formula, space group, case, functional, surface energy σ [J/m^2]
CaMg, Pm3̄m, (111) face, ML-DFT-r2SCAN, 0.7
erbium monosilicate, C2/c, (111) face, ML-DFT-r2SCAN, 1.3
Mg6Ag3Sn2Bi4Pt, Cmcm, (001) surface, ML-DFT-r2SCAN, 0.5
ZnSnAsP, Cc, (221̄) face, ML-DFT-r2SCAN, 0.8
Gd2MoO6, P321, (10-11) surface, ML-DFT-r2SCAN, 0.9
CrMnIr2, P4/mmm, (100) surface, ML-DFT-r2SCAN, 2.7
Ni₆GaGe, Fm3̄m, (111) face, ML-DFT-r2SCAN, 1.8
Au₄RuP₅, P4/m, (210) face, ML-DFT-r2SCAN, 0.7
ordered Ga₀.₈₇₅Al₀.₁₂₅As, F4̄3m, (331) face, ML-DFT-r2SCAN, 0.9
RuCoB3, Cmcm, (010) surface, ML-DFT-r2SCAN, 2.0
ordered Mg₀.₈Zn₀.₂Te, R3m, (112̄0) face, ML-DFT-r2SCAN, 0.4
Al₃Mo₄N₈, P6₃/mmc, (0001) face, ML-DFT-r2SCAN, 2.4